Output of a DFT surrogate (not simulated directly):

Ra3TeS2 (I23, No. 197) | ML-r²SCAN+rVV10 | electron effective mass m*: 0.5 m₀
Cs4Ca3H10 (cesium calcium hydride) (I4/mmm, No. 139) | ML-DFT (r2SCAN) | electron effective mass m*: 0.7 m₀
Mg3ReH7 (magnesium rhenium hydride) (P63/mmc, No. 194) | ML-DFT (r2SCAN) | electron effective mass m*: 0.9 m₀
CdMgTeS (P3m1, No. 156) | ML-r²SCAN+rVV10 | electron effective mass m*: 0.18 m₀
Ba8P4OF2 (I4/mmm, No. 139) | ML-r²SCAN+rVV10 | electron effective mass m*: 0.4 m₀
CaRaSiO4 (P21/m, No. 11) | ML-DFT (r2SCAN) | electron effective mass m*: 0.4 m₀
Pb5As3O12Cl (P63/m) | ML-DFT (r2SCAN) | electron effective mass m*: 0.7 m₀
Sr3Sc2Ge3O12 (Ia-3d) | ML-DFT (r2SCAN) | electron effective mass m*: 0.5 m₀
LiSiLuO4 (I-4) | ML-DFT (r2SCAN) | electron effective mass m*: 0.5 m₀
BaGa2O4 (barium gallium oxide) (P42/nnm, No. 134) | ML-DFT (r2SCAN) | electron effective mass m*: 0.4 m₀
Pd3K6Cs4SCl20 (Fm-3m, No. 225) | ML-r²SCAN+rVV10 | electron effective mass m*: 1.0 m₀
Na2Ba3Zr(PO4)4 (P-3) | ML-DFT (r2SCAN) | electron effective mass m*: 6 m₀
Hf3Zr3Sc2N10 (hafnium zirconium scandium nitride) (C2/m, No. 12) | ML-r²SCAN+rVV10 | electron effective mass m*: 0.4 m₀
Te3Cr3Sn2O16 (Cm, No. 8) | ML-r²SCAN+U | electron effective mass m*: 0.9 m₀
Na4SiSe4·14H2O (C2, No. 5) | ML-r²SCAN+rVV10 | electron effective mass m*: 0.5 m₀
Tl2NiMnO6 (thallium nickel manganese oxide) (Ibca, No. 73) | ML-r²SCAN+U | electron effective mass m*: 0.4 m₀
CuBe2AlSe4 (copper beryllium aluminum selenide) (I-4, No. 82) | ML-r²SCAN+rVV10 | electron effective mass m*: 0.4 m₀
Ni3GeV4O16 (P2/m) | ML-r²SCAN+U+rVV10 | electron effective mass m*: 6 m₀
Al5Be2P5Se2 (Imm2, No. 44) | ML-r²SCAN, without spin-orbit coupling, over all directions | electron effective mass m*: 0.4 m₀
Sr8Ca7PdO16 (strontium calcium palladium oxide) (P3m1, No. 156) | ML-DFT (r2SCAN) | electron effective mass m*: 15 m₀
Sn3Y2Cs2Ge2S10 (R3m, No. 160) | ML-r²SCAN+rVV10 | electron effective mass m*: 0.5 m₀
Al7W12TcO48 (aluminum tungsten technetium oxide) (P1, No. 1) | ML-DFT (r2SCAN) | electron effective mass m*: 19 m₀
C2H8NBr (P21/m, No. 11) | ML-r²SCAN+rVV10 | electron effective mass m*: 0.7 m₀
VRb2Po2Br4 (I4/mmm, No. 139) | ML-r²SCAN+U+rVV10 | electron effective mass m*: 0.6 m₀
NiHfSO6 (P-31c) | ML-r²SCAN+U | electron effective mass m*: 5 m₀
ScCuOS (P4/nmm, No. 129) | ML-DFT (r2SCAN) | electron effective mass m*: 1.4 m₀
PtHgRaBaSe7 (P-1, No. 2) | ML-r²SCAN+rVV10 | electron effective mass m*: 0.7 m₀
GeSbAs6PtO2 (P-1, No. 2) | ML-DFT (r2SCAN) | electron effective mass m*: 0.6 m₀
Ba2SiH4 (Cccm, No. 66) | ML-r²SCAN+rVV10 | electron effective mass m*: 0.5 m₀
Sr3Ba2Sb4O15 (Immm, No. 71) | ML-DFT (r2SCAN) | electron effective mass m*: 0.3 m₀
Ba5SrTe2O12 (I41/a) | ML-HSE06 with spin–orbit coupling | electron effective mass m*: 0.5 m₀
ZnGa2GeAsP3 (P212121) | ML-DFT (r2SCAN) | electron effective mass m*: 0.4 m₀